Estimated by a model fitted to DFT

cubic PbTe (111) with a cubic Ir (111) overlayer | ML-estimated r2SCAN+rVV10 (remark: this method failed a lab check: work of separation) | work of separation: 1.2 J m⁻²
Pnma TiB(101) on Pnma TiSi(001) | ML-estimated r2SCAN+rVV10 | work of separation: 3.33 J m⁻²